At the ML-r2SCAN+U level, Sr4MnV3F21 in No. 1 shows a magnon bandwidth W of 1.64 meV.
At the ML-r2SCAN+rVV10 level, Hf10Nb2Be4HgGe8Te4 in No. 10 shows a theoretical density of 9.8 g/cc.
According to ML-r²SCAN, Ba3Ca3GeO8 in R3 (at 300 K) has an anharmonic phonon line width in % of frequency (heat-capacity-weighted average) of 4.99.
At the ML-r²SCAN level, Y3ClGa3Sn2 in No. 189 shows a B of 64 GPa.
According to ML-r2SCAN+rVV10, KDy2MoRuO9 in No. 63 has a theoretical density of 6.21 g/cc.
At the ML-HSE06 level, Rb2OsBrCl5 in No. 107 shows an estimated smallest direct gap of 1.77 eV.
According to ML-r²SCAN, BaRbF4 in No. 63 has a P-wave velocity VP of 3.56 km/s.
At the ML-r²SCAN level, the (1 1 0) facet of sodium fluoroberyllate in No. 62 shows a filled surface-state level above Ev of 1.01 eV.
At the ML-r²SCAN level, BiCuY11 in No. 12 shows an ε2 at 0.5 eV excluding the intraband (Drude) term of 61.
According to ML-r²SCAN, Ta2V4ZnSb in No. 194 has a Debye temp. of 351 K.
At the ML-r²SCAN level, Ba4Tl3BiI4O8 in P-1 shows a C12 of 24 GPa.
At the ML-r²SCAN level, MgLaPd4Al2 in No. 187 shows a B of 95 GPa.
At the ML-r²SCAN level, CuNbSe2 in No. 11 shows a solar-weighted absorptance of an optically thick sample of 60.9 %.
At the ML-r2SCAN + spin-orbit coupling level, Sr3Ta2S9 in P21/c shows a r2SCAN gap with SOC of 1.69 eV.
According to ML-r²SCAN, BaTi5Ga6Ru2Au in No. 74 has a Poisson ratio of 0.261.
At the ML-r²SCAN level, HfV3C2 in No. 217 shows a volume magnetization μ0M of 0.017 T.